Properties predicted by machine learning

Formula	Theory	Remark	Result
In₀.₂₅Ga₀.₇₅As₀.₆₈₇₅Sb₀.₃₁₂₅/Si heterostructure, coherently strained to (001)-oriented InAs₀.₀₆₂₅P₀.₉₃₇₅	ML-HSE06 + spin-orbit coupling	this method failed a lab check	VBM of In₀.₂₅Ga₀.₇₅As₀.₆₈₇₅Sb₀.₃₁₂₅ relative to Si 0.24 eV
ZnₓCd₁₋ₓSe (x = 0.375)/GaAs₁₋ₓSbₓ (x = 0.5) heterostructure, coherently strained to (001)-oriented In₀.₂₅Al₀.₇₅As	ML-HSE06 + spin-orbit coupling	this method failed a lab check	VBM of Zn₀.₃₇₅Cd₀.₆₂₅Se relative to GaAs₀.₅Sb₀.₅ -1.26 eV
In₀.₁₂₅Al₀.₅₆₂₅Ga₀.₃₁₂₅As/AlₓGa₁₋ₓSb (x = 0.5625) heterostructure, coherently strained to (001)-oriented GaSb	ML-HSE06 + spin-orbit coupling	this method failed a lab check	VBM of In₀.₁₂₅Al₀.₅₆₂₅Ga₀.₃₁₂₅As relative to Al₀.₅₆₂₅Ga₀.₄₃₇₅Sb -0.37 eV
Si0.28125Ge0.625Sn0.09375/Ge0.9375Sn0.0625 on GaAs(110)	ML-HSE06 + spin-orbit coupling	this method failed a lab check	VBM of Si₀.₂₈₁₂₅Ge₀.₆₂₅Sn₀.₀₉₃₇₅ relative to Ge₀.₉₃₇₅Sn₀.₀₆₂₅ -0.20 eV
InₓAl₁₋ₓP (x = 0.375)/GaP heterostructure, coherently strained to (001)-oriented GaAs	ML-HSE06 + spin-orbit coupling	this method failed a lab check	VBM of In₀.₃₇₅Al₀.₆₂₅P relative to GaP -0.50 eV
Zn0.25Mg0.75S/ZnS0.625Se0.375 on GaAs(001)	ML-HSE06 + spin-orbit coupling	this method failed a lab check	VBM of Zn₀.₂₅Mg₀.₇₅S relative to ZnS₀.₆₂₅Se₀.₃₇₅ -1.12 eV
InₓGa₁₋ₓAs (x = 0.3125)/AlAs₁₋ₓSbₓ (x = 0.5625) heterostructure, coherently strained to (001)-oriented GaAs	ML-HSE06 + spin-orbit coupling	this method failed a lab check	VBM of In₀.₃₁₂₅Ga₀.₆₈₇₅As relative to AlAs₀.₄₃₇₅Sb₀.₅₆₂₅ -0.18 eV
Si0.71875Ge0.28125/In0.4375Al0.3125Ga0.25As0.875Sb0.125 on In0.875Al0.125As(001)	ML-HSE06 + spin-orbit coupling	this method failed a lab check	VBM of Si₀.₇₁₈₇₅Ge₀.₂₈₁₂₅ relative to In₀.₄₃₇₅Al₀.₃₁₂₅Ga₀.₂₅As₀.₈₇₅Sb₀.₁₂₅ 0.29 eV